Machine-learning estimates for real and hypothetical materials:

At the ML-r²SCAN+rVV10 with HSE06 band edges level, the Rh(111)–monolayer MoSSe (S side down) interface (remark: this method failed a lab check) shows an electron barrier height of 0.74 eV.
According to ML-DFT-r2SCAN, the (112) surface plane of H1 Na4 P1 (I4₁/a) has an ionization potential (IP) of 2.54 eV.